Estimates for ideal, clean interfaces

ML-estimated r²SCAN+rVV10 predicts that the LaCuOS(102) [P4/nmm]/AlGaAs2(100) [P-4m2] [zincblende (110)] interface has an interfacial work of separation of 1.11 J/m².

ML-estimated r²SCAN+rVV10 predicts that the Ho(10-11) [P6_3/mmc]/MoGe2(001) [Pnma] interface has an interfacial work of separation of 3.61 J/m².

ML-estimated r²SCAN+rVV10 predicts that the Pb(100) [Fm-3m]/Ir3Si4(100) [Pnma] interface has an interfacial work of separation of 1.69 J/m².

ML-estimated r²SCAN+rVV10 predicts that P63/mmc Hf2S(10-12) on Cmcm V2B3(010) has an interfacial work of separation of 3.86 J/m².

ML-estimated r²SCAN+rVV10 gives Pnma TiSi(001) on I41/amd TbVO4(100) (remark: this method failed a lab check: work of separation) an interfacial work of separation of 1.58 J/m².

ML-estimated r²SCAN+rVV10 gives the WP2(010) [Cmc2_1]/SrSi6N8(100) [Imm2] interface (remark: this method failed a lab check: work of separation) an interfacial work of separation of 2.02 J/m².

ML-estimated r²SCAN+rVV10 gives the HfIr3(100) [Pm-3m]/LaCuO3(01-12) [R-3c] interface an interfacial work of separation of 6.21 J/m².

ML-estimated r²SCAN+rVV10 gives the CdS(110) [F-43m]/RbTbS2(10-14) [R-3m] interface an interfacial work of separation of 0.65 J/m².

ML-estimated r²SCAN+rVV10 predicts that the Zr5Te4(110) [I4/m]/Hf(10-11) [P6_3/mmc] interface has an interfacial work of separation of 2.01 J/m².

ML-estimated r²SCAN+rVV10 predicts that the Rh(100) [Fm-3m]/NbB2(10-11) [P6/mmm] interface has an interfacial work of separation of 4.49 J/m².

ML-estimated r²SCAN+rVV10 predicts that the ZrGe(010) [Pnma]/Y3TaO7(100) [C222_1] interface (remark: this method failed a lab check: work of separation) has an interfacial work of separation of 2.01 J/m².

ML-estimated r²SCAN+rVV10 gives the RuAl(111) [Pm-3m]/YAg(110) [Pm-3m] interface an interfacial work of separation of 3.97 J/m².

ML-estimated r²SCAN+rVV10 gives the Mo3Si(100) [Pm-3n]/HoMg(110) [Pm-3m] interface an interfacial work of separation of 3.06 J/m².

ML-estimated r²SCAN+rVV10 predicts that the RbNdO2(0001) [R-3m]/Li2CN2(101) [I4/mmm] interface has an interfacial work of separation of 0.21 J/m².

ML-estimated r²SCAN+rVV10 gives the Mo3Ge(100) [Pm-3n]/RuSi(100) [P2_13] interface (remark: this method failed a lab check: work of separation) an interfacial work of separation of 4.75 J/m².

ML-estimated r²SCAN+rVV10 gives Fm-3m Ag(110) on Pnma LaAsTe(001) (remark: this method failed a lab check: work of separation) an interfacial work of separation of 1.24 J/m².

ML-estimated r²SCAN+rVV10 predicts that Cmcm TaB(010) on R-3m Ge4As2Te7(0001) (remark: this method failed a lab check: work of separation) has an interfacial work of separation of 2.65 J/m².

ML-estimated r²SCAN+rVV10 gives Pm-3m ThTe(110) on Im-3m V(110) an interfacial work of separation of 2.72 J/m².

ML-estimated r²SCAN+rVV10 gives the BaMg2Sb2(0001) [P-3m1]/PbS(111) [Fm-3m] interface an interfacial work of separation of 0.57 J/m².

ML-estimated r²SCAN+rVV10 gives the LiPb(11-20) [R-3m]/LuS(100) [Fm-3m] interface an interfacial work of separation of 0.82 J/m².

ML-estimated r²SCAN+rVV10 predicts that P63/mmc Zr(0001) on Pnma GdScO3(001) (remark: this method failed a lab check: work of separation) has an interfacial work of separation of 2.49 J/m².

ML-estimated r²SCAN+rVV10 gives the YSe(100) [Fm-3m]/SrPd2(111) [Fd-3m] interface an interfacial work of separation of 1.2 J/m².

ML-estimated r²SCAN+rVV10 predicts that Na(110) on Ti-ended CaTiO3(010) (orthorhombic perovskite structure) (remark: this method failed a lab check: a work of adhesion's change between two substrates) has an interfacial work of separation of 1.16 J/m².

ML-estimated r²SCAN+rVV10 gives P42/mnm IrO2(100) on Pnnm PtO2(100) (remark: this method failed a lab check: work of separation) an interfacial work of separation of 4.85 J/m².

ML-estimated r²SCAN+rVV10 gives the Co2MnAl(100) [Fm-3m]/Cr3C2(001) [Pnma] interface an interfacial work of separation of 5.32 J/m².

ML-estimated r²SCAN+rVV10 gives the Si2N2O(110) [Cmc2_1]/CdCN2(01-12) [R-3m] interface an interfacial work of separation of 1.62 J/m².

ML-estimated r²SCAN+rVV10 predicts that the PdSi(101) [Pnma]/TaRu(110) [P4/mmm] interface has an interfacial work of separation of 3.88 J/m².

ML-estimated r²SCAN+rVV10 predicts that the TiAlN2(001) [P4/mmm] [rock salt (100)]/BaAg2(011) [Imma] interface has an interfacial work of separation of 1.08 J/m².

ML-estimated r²SCAN+rVV10 gives the CuScO2(11-20) [P6_3/mmc]/TlCl(110) [Pm-3m] interface an interfacial work of separation of 0.97 J/m².

ML-estimated r²SCAN+rVV10 gives P6/mmm FeSn(0001) on P63/mmc Ti(10-11) an interfacial work of separation of 4.07 J/m².

ML-estimated r²SCAN+rVV10 gives R-3m Ge4As2Te7(0001) on P-3m1 CaZn2P2(0001) an interfacial work of separation of 0.48 J/m².

ML-estimated r²SCAN+rVV10 predicts that the Ti2GaC(0001) [P6_3/mmc]/SrPd2(111) [Fd-3m] interface has an interfacial work of separation of 2.57 J/m².